# Learned estimates of DFT results for possibly hypothetical materials

We ran ML-r²SCAN shifted to the HSE06 gap + spin-orbit coupling on SbAsTeS2 (space group R3m) and found that its ordinary refractive index at 589 nm is 5.36. We ran ML-hybrid DFT (HSE06) on I6 Rb2 Th1 (space group P-62m) and found that its estimated direct band gap is 3.58 eV. When B6 Fe1 Fr1 Re1 (space group Pnma) is calculated with ML-DFT (r2SCAN), the Young modulus is 309 GPa. When Ho1 Nd1 O4 Si1 Te1 (space group Pbcm) is calculated with ML-DFT (r2SCAN) (remark: 4f levels left out), the estimated direct band gap deformation potential ∂E_g,dir/∂ln V is -0.85 eV. When Ca6 Sb2 Si1 (space group Amm2) is calculated with ML-r²SCAN+rVV10, the cohesive energy E_c is 3.48 eV per atom. We ran ML-DFT (r2SCAN) on Be2 Cu3 Y1 (space group P6/mmm) and found that its magnetic moment is 0.000 Bohr magnetons per atom. When Na3NbO4 (space group P2/c) is calculated with ML-DFT (r2SCAN), the calculated density is 3.89 g/cc. When Ba1 Li6 N8 Ti1 W1 Zn3 (space group P1) is calculated with ML-DFT (r2SCAN), the electron effective mass m_n* (density of states) is 2.7 m₀.